Estimated by a model fitted to DFT

RuAl(110)/sinoite-type Si$_{2}$N$_{2}$O(010); estimated r2SCAN+rVV10 (remark: this method failed its lab check); interface separation energy 2.3 J/m2
Sc(0001)/antifluorite-type Na$_{2}$O(111); estimated r2SCAN+rVV10 (remark: this method failed a lab check: a work of adhesion's change between two substrates); interface separation energy 0.6 J/m2
P4/mmm TiAl(101) on Pm-3m TbZn(111); estimated r2SCAN+rVV10; work of separation per unit area 2.7 J/m2
Fm-3m Co(111) on Cmcm VB(010); estimated r2SCAN+rVV10; work of separation per unit area 6.1 J/m2
F-43m GaP(110) on Fd-3m CoAl2O4(100); estimated r2SCAN+rVV10; work of separation per unit area 2.1 J/m2
hexagonal TlInS$_{2}$(0001) on top of hexagonal ScAl$_{3}$C$_{3}$(0001); estimated r2SCAN+rVV10; work of separation per unit area 1.5 J/m2
Fm-3m LaS(100) on Pnma Nb2C(201); estimated r2SCAN+rVV10; work of separation per unit area 1.9 J/m2
Na(110) on GaN(10−10) (wurtzite structure); estimated r2SCAN+rVV10 (remark: this method failed its lab check); interface separation energy 1.1 J/m2